Task: estimate the ML-r2SCAN+rVV10 result for melt-quenched amorphous Se0.53Hf0.42Te0.05 (remark: a learned potential made the glass).
Answer: mean number of nearest neighbours 6

Task: estimate the ML-r2SCAN+rVV10 result for P4/nmm HfSiS(001) on P21 HfZrO4(001) [ferroelectric hafnia (100)].
Answer: interfacial dipole -0.1 eV